Provenance: each value below was estimated by a machine-learned model emulating the named method, and none was calculated or measured. Some random noise has been added.

Density functional theory with ML-estimated r2SCAN puts the interfacial dopant segregation energy for the Na_i defect at the interface that Ge(110) forms with Nb3Ga (remark: an idealized interface) at -0.51 eV.
Question: For rutile TiO2 containing Br at a site normally held by O and Ru occupying one Ti site as nearest neighbours, what is the pair stabilization energy (energy saved by combining two neutral defects into a neutral complex) in ML-estimated HSE06? Answer: 2.76 eV.
With ML-estimated r2SCAN, the segregation energy (best interface site versus semiconductor bulk, negative values favour pile-up) for the Hf interstitial at the interface of WGe2 on Si(111) (remark: an idealized interface) is about -1.83 eV.
For the binding energy for the nearest-neighbour configuration of substitutional S on the O site and Na at an interstitial site in wurtzite ZnO (remark: all defects neutral), the ML-estimated HSE06 value is about 0.3 eV.
For the neutral-pair binding energy of substitutional C on the O site with an extra Cl atom between lattice sites as its nearest neighbour in GeO2 (P42/mnm), ML-estimated HSE06 yields 2.5 eV.
Result for a pair of adjacent defects in zinc-blende AlAs comprising the Au_Al substitutional defect and the Pd interstitial, ML-estimated HSE06 level, binding energy (energy released when two neutral defects form a neutral pair): 1.7 eV.
We report the ML-estimated HSE06 association energy (energy released on pairing, with all species neutral) for W occupying one Zr site and the V_O defect in adjacent positions in the zircon, ZrSiO4 lattice as 3.1 eV.
Evaluating the segregation energy per atom (most stable interface position minus a position inside the semiconductor) for substitutional Ga at the interface between TiAl3 and Ge(111) (remark: an idealized interface) with ML-estimated r2SCAN gives -0.5 eV.
Density functional theory with ML-estimated HSE06 puts the pair binding energy (neutral charge states, negative if unbound) for an extra Hf atom between lattice sites next to Bi on the Ge sublattice in Ge at about 0.20 eV.
At the ML-estimated HSE06 level, the interstitial trapping energy for the complex formed when a single vanadium interstitial joins a vacancy decorated with one C on adjacent substitutional sites in silicon (remark: all defects neutral) is 4.1 eV.
Property: trapping energy (energy released when the neutral cluster binds one more neutral interstitial); system: the Sn4V complex in germanium after capturing one Ru atom in an interstitial position; ML-estimated HSE06 value: about 2.14 eV.
With exchange and correlation described by ML-estimated r2SCAN, the interfacial work of separation (both surfaces relaxed, impurity retained by the one that binds it more strongly) for a layer of Cu(111) on a substrate of B-ended rhenium diboride-type ReB2(0001) with 7.9e14 B atoms per square centimetre sandwiched between them (remark: not checked against measurements) is 1.9 J/m2.
Going by ML-estimated HSE06, the neutral-interstitial binding energy for the defect in Si (Fd-3m) made by adding the O_i defect to the dopant-decorated vacancy S3V should be 1.3 eV.
ML-estimated HSE06 predicts the trap binding energy (last interstitial only, all species neutral, positive if trapped) for germanium containing a single Au interstitial attached to the vacancy-dopant cluster AlV to be 4.3 eV.
